Machine-learning estimates for known or invented materials:

[ML-r2SCAN+rVV10] In₂BaSe₂S₂ (Cccm, orthorhombic): estimated band-gap energy = 2.6 eV
[ML-HSE06] NaYOsH6 (F-43m), (331) surface, from the bulk band edges: ionization energy = 5.7 eV
[ML-r2SCAN+rVV10] Si₀.₅₆Ca₀.₂₅B₀.₁₉O₀.₅₄N₀.₇₄ glass (remark: a learned potential made the glass): mass density (ρ) = 2.7 g/cm3
[ML-r2SCAN+rVV10] C6H11BrN2O (P-1): hole effective mass m_h* = 7 m₀
[ML-HSE06] C₁₃H₁₅BrCl₄N₂ (Cc, monoclinic): estimated band-gap energy = 4.0 eV
[ML-r2SCAN+rVV10] Ba48FeCu7Pt16 (P4/nmm): estimated band-gap energy = 0.0 eV
[ML-r2SCAN+rVV10] Zr₂Mg₃HfSe₉ (Fddd, orthorhombic): m_e* = 0.6 m₀
[ML-r²SCAN] Ag₂Ni₂Co₂TiCa₆ (I4/mmm, tetragonal): E_form = -0.1 eV per atom